Estimates, from a fitted model

Each compound, then its ML-estimated band gap [eV]
Mn5N12O12, 2.78
K0.97Na0.03BeAs, 1.60
Y1.92Al0.08Ag0.3O2.92, 4.73
KTb2Ag3S5, 2.26
NaCu7O12, 0.68
Hg0.9Cd0.1Te (space group F-43m, cubic), 0.15
RbNaS2O7, 7.27
Ge(MnO3)2, 1.64
Sc3H7C2Se, 1.87
BiOBr0.2I0.8, 1.72
Pb0.2In0.8Te0.45Se0.35S0.2, 0.93
Zn2SnSe2S2, 2.17
Sr12Si17(B4Se29)2, 2.71
RbCs2S2, 2.39
Rb2BaI4, 5.11
Ba0.39Sr0.61O, 4.91
Al3InTe6, 1.57
Cu2SnTeLi4, 1.19
Ba2Hf4O9F2, 5.21
Mn0.11TePb0.89, 0.41
CuGa0.9In0.1S2, 2.33
Ga0.95La0.05N, 3.19
Rb2As3CuSe6, 1.37
Pb0.56Sn0.44Se (space group Fm-3m, cubic), 0.08
Ca0.98Sr0.02SmCoO4, 2.12
CsEr2AsS7 (space group C2/c, monoclinic), 2.47
Mg3Sb0.61Bi1.39, 0.15
PrNd3Se6, 1.55
NdNi9O25P7Zn, 4.12
Sr2Cd0.94Hg0.06Se3, 2.52
Sr2CoAg2S2O2 (space group I4/mmm, tetragonal), 1.81
Cd0.79TeHg0.21, 0.79